Estimated by a model fitted to DFT

Within surrogate HSE06, the first-neighbour pair formed by the Hf vacancy and the K_i defect in m-HfO2 is found to have a binding energy (positive if they attract) (between neutral defects) of 6.07 eV.

A Cd atom occupying a Ga site next to interstitial Be in zinc-blende GaP was studied in ML-HSE06 (remark: shallow levels aren't counted), where its transition level above valence band (+1/-1) equals 1.72 eV.

Vanadium hopping between interstitial positions in zirconium silicate (No. 141) (zircon-type, +1 charge state) was studied in ML-estimated r2SCAN, where its migration barrier equals 0.79 eV.

A Li interstitial paired with a N interstitial in BN (F-43m) was studied in ML-estimated HSE06, where its defect-pair binding energy for Li_i(+1) + N_i(+1) → Li_i–N_i(+2) equals -0.22 eV.